Estimated by a model fitted to DFT

CoAl(110)/Al-terminated LiAlO₂(101) (γ-LiAlO2 structure) interface by ML-r2SCAN+rVV10 (remark: this method failed a lab check: a work of adhesion's change between two substrates) -> work of separation 1.6 J/m²
cubic SrTiO₃(110) on top of cubic Si(110) by ML-r2SCAN+rVV10 -> work of separation 1.8 J/m²
Fm-3m LaS(100) on P63mc KSnAs(10-10) by ML-r2SCAN+rVV10 (remark: this method failed a lab check: work of separation) -> work of separation 0.9 J/m²
body-centered tetragonal In(110) on top of rock-salt NaH(100) by ML-r2SCAN+rVV10 (remark: this method failed a lab check: work of separation) -> work of separation 0.4 J/m²
C15 HfMo₂(110) on top of hexagonal Ti₂InN(0001) by ML-r2SCAN+rVV10 -> work of separation 4.4 J/m²
Im-3m Mo(100) on I4/mmm WSi2(101) by ML-r2SCAN+rVV10 -> work of separation 4.6 J/m²
tetragonal CuGaSe₂(101) on top of tetragonal GeO₂(101) by ML-r2SCAN+rVV10 -> work of separation 0.5 J/m²
monoclinic Nb₂Se(100) on top of trigonal NiTe₂(0001) by ML-r2SCAN+rVV10 -> work of separation 1.2 J/m²